ML estimates for real and hypothetical materials (not simulated directly)

- NaPaP2 (#166): ML-DFT-r2SCAN E_form -1.04 eV atom⁻¹
- amorphous Ge18Ga14Se47Te21: ML-r²SCAN+rVV10 (remark: a learned potential made the glass) ρ 4.76 g cm⁻³
- amorphous Sc2O3-doped Ta2O5 (16 mol% Sc2O3): ML-DFT-r2SCAN (remark: a learned potential made the glass) energy of formation per atom -2.92 eV atom⁻¹
- ScGeS3 (#162): ML-r²SCAN+rVV10 electron effective mass m* 0.83 m₀
- GaCu3Se2 (#12), V_Cu[0] defect, Cu-rich: ML-DFT-r2SCAN ΔEf -0.22 eV
- Mn2Te3Se (#6): ML-r²SCAN+rVV10 shear modulus μ 15.2 GPa
- a-Si86Fe14 (density 2.428 g/cm³): ML-DFT-r2SCAN (remark: a learned potential made the glass) static dielectric constant 19.2
- Mg2RhSb (F-43m): ML-r²SCAN+rVV10 E_form -0.37 eV atom⁻¹
- Ba2ZrTiS6 (#166): ML-r²SCAN+D4 shear modulus μ 29.9 GPa
- Sr2AlSiP (#155), V_Al defect: ML-DFT-HSE06 (remark: further charges may be stable) (0/+) CTL above the VBM 0.66 eV
- C4H10N4O2 (#15), H_i migration, ion charge: 2, path: the easiest: ML-HSE06 on a learned potential's paths barrier height for migration 0.37 eV
- amorphous Ga91Mg9 oxynitride with 30% N: ML-r²SCAN with HSE06's shift (remark: a learned potential made the glass; this method failed a lab check) predicted Tauc gap 2.87 eV